## InPdSn (I4mm)
ML-r2SCAN meta-GGA results
imaginary dielectric function ε2 (interband only) at 1.5 eV: 30.0

## AsNTi2Zr2 (I4mm)
ML-r2SCAN meta-GGA results
density of states at the Fermi energy including spin-orbit interaction: 0.474 per eV per atom

## Au3La8Mn16P12Pt (P-4m2)
ML-r2SCAN meta-GGA results
imaginary dielectric function ε2 (interband only) at 0.5 eV: 38.5

## LiAgScCl5 (C2/c)
ML-r2SCAN+rVV10 results
valence-band density-of-states effective mass: 4.8 m0

## Sc6Ti5FeNi18Ag16 (R3m)
ML-r2SCAN meta-GGA results
modulus of elasticity: 123 GPa

## ordered Zr0.5Ti0.5B3Mo2Ir3 (I4/mcm)
ML-r2SCAN meta-GGA results
C12: 211 GPa

## Na2S3Ti (C2/c)
ML-r2SCAN+rVV10 and r2SCAN results
hole polaron binding energy: 72 meV

## RuY2Zn2 (Immm)
ML-r2SCAN meta-GGA results
spectral width of the indefinite-permittivity range: 0.000 eV

## Ac3YO6 (R-3)
ML-r2SCAN and HSE06 results
position of the strongest infrared absorption band: 271 cm^-1

## Fe5O24P6Tc (R3)
ML-r2SCAN+U shifted to the HSE06 gap results
long-wavelength refractive index: 1.84

## Ba2VZr4Ga3 (P-4m2)
ML-r2SCAN meta-GGA results
imaginary dielectric function ε2 (interband only) at 1 eV: 29.3

## Au4Cu5Si (Cmmm)
ML-r2SCAN meta-GGA results
light transmittance τv of a 10 nm layer: 35.6 %